Surrogate-model predictions

[surrogate HSE06] ferroelectric orthorhombic HfO2, Re occupying one Hf site adjacent to N on the O sublattice: reaction energy gain for N_O(-1) + Re_Hf(-3) → N_O–Re_Hf(-4) = -0.33 eV
[surrogate HSE06] 4H-SiC (P63mc), complex of La substituting for Si and an extra F atom between lattice sites at nearest-neighbour separation: complex binding energy with E_F at the conduction band's bottom = 0.3 eV
[surrogate HSE06] monoclinic ZrO2, extra, interstitial Mn atom next to a Na_i interstitial (remark: shallow levels aren't counted): transition level above valence band (+4/+3) = 1.81 eV